# Learned estimates of DFT results for real and hypothetical materials (not calculations)

Crystal & Symmetry & Functional & Shear modulus [GPa] \\
\hline
Sr8AsN4 & C2/m & ML-r2SCAN+rVV10 & 14.5 \\
Cu3CaSe4 (copper calcium selenide) & P-43m & ML-r2SCAN+rVV10 & 8.6 \\
ZrMoGa intermetallic & Imma & ML-r2SCAN & 78 \\
Cr4Ta2O9 & C2/c & ML-r2SCAN+U & 69 \\
BaLa2YPb12 intermetallic & P2/m & ML-r2SCAN & 17.7 \\
Mg4CdZnGe2Se8 & P-42m & ML-r2SCAN & 15.5 \\
YCoRh2B (yttrium cobalt rhodium boride) & P4/mmm & ML-r2SCAN & 87 \\
Hf2MnZn6Ag5Pt3 & Pm & ML-r2SCAN & 38.2 \\